Estimates for ideal, clean interfaces

crystal	theory	work of separation [J/m²]
P21/c Mg3P2O8(011) on P63mc AlN(11-20)	estimated r2SCAN+rVV10	0.99
RbF(100) on a MgO(100) substrate	estimated r2SCAN+rVV10	0.35